These calculated values have been blurred a little, so none is exact.

If you need the trap depth E$_c$ − E$_t$ (4+/2+) for a complex of substitutional C on the O site and substitutional C on the O site in monoclinic ZrO$_2$ (P2$_1$/c) (remark: a level of C_O–C_O may be missing), approximate DFT-HSE06 gives 2.7 eV.
The approximate r²SCAN+rVV10 with HSE06 band edges data give the valence band offset (Bi$_2$O$_2$Se relative to AgSbF$_6$) for Bi$_2$O$_2$Se (103) on top of AgSbF$_6$ (110) as 1.51 eV.
Checked the approximate DFT-HSE06 bulk-to-interface segregation energy ΔE$_{seg}$ (In$_{0.5}$Ga$_{0.5}$P bulk reference) for interfacial Cd occupying Ga or In lattice sites in the In$_{0.5}$Ga$_{0.5}$P/GaAs(001) heterostructure (1.56×10¹⁴ cm⁻²) and got about -0.17 eV.
Here the Schottky barrier Φ$_p$ for a Sr$_5$Si$_3$/ZnSe (110) Schottky contact (remark: this method failed its lab check) is given by approximate r²SCAN with HSE06 band edges as 0.88 eV.
Approximate DFT-r2SCAN E$_{bind}$ for Ca$_\text{Y}$[1−] + N$_\text{O}$[1−] → (Ca$_\text{Y}$–N$_\text{O}$)[2−] (> 0 is attractive) for a complex of substitutional Ca on the Y site and substitutional N on the O site in cubic Y$_2$O$_3$ (Ia-3): -0.63 eV.
Question: For Zn on Ga's site next to a vacancy of P in zinc-blende GaP (F-43m) (remark: v_P(-3) can rearrange into a lower defect; v_P can rearrange into a lower defect; a lower state of v_P(-3) may be missing), what is the E$_{bind}$ for Fermi energy at the conduction band edge (> 0 is attractive) in approximate DFT-HSE06? Answer: about -0.5 eV.
Next is the InP–Al$_{0.8}$Sr$_{0.2}$O$_{1.02}$N$_{0.25}$ interface (remark: a learned potential made the glass; this method failed its lab check), where approximate r²SCAN with hybrid band edges puts the valence band offset (barrier for holes) at 1.55 eV.
Using approximate DFT-r2SCAN, we find that the bulk-to-interface segregation energy ΔE$_{seg}$ (GaAs bulk reference) for interfacial Cd occupying Al or Ga lattice sites in the Al$_{0.25}$Ga$_{0.75}$As/GaAs(001) heterostructure (1.56×10¹⁴ cm⁻²) is about 0.05 eV.
For an YNi$_5$/AlN (0001) Schottky contact (remark: this method failed its lab check), approximate r²SCAN with HSE06 band edges gives the Schottky barrier Φ$_n$ as 2.7 eV.
Approximate DFT-r2SCAN | Sb incorporated on the As sublattice at the In$_{0.5}$Al$_{0.5}$As-on-In$_{0.5}$Ga$_{0.5}$As(001) interface (0.72×10¹⁴ cm⁻²) | band offset shift (In$_{0.5}$Al$_{0.5}$As − In$_{0.5}$Ga$_{0.5}$As) | 0.02 eV
Within the approximate r²SCAN (VASP, relaxed, spin orbit: False) approximation, the change in electron Schottky barrier height for a substitutional antimony impurity at the Si$_{0.5}$Ge$_{0.5}$/amorphous Ti$_{0.62}$(Si,Ge)0.38 junction (sample 2, atomic plane 1, germanium site 2, adjacent to 1 titanium, 1 germanium and 2 silicon atoms) takes the value about -0.29 eV.
Result for Ga on Al's site next to a vacancy of N in wurtzite AlN (P63mc), approximate DFT-HSE06 level, E$_{bind}$ for neutral pair from neutral constituents (> 0 is attractive): about 0.50 eV.
